Rough figures, taken from calculations and perturbed at random

approximate HSE06 predicts that a complex of a single Mg atom replacing Hf and an interstitial F atom at nearest-neighbour separation in monoclinic HfO2 (remark: Mg_Hf–F_i can rearrange into a lower defect; F_i can rearrange into a lower defect) has a binding energy evaluated at the conduction band's bottom of 0 eV.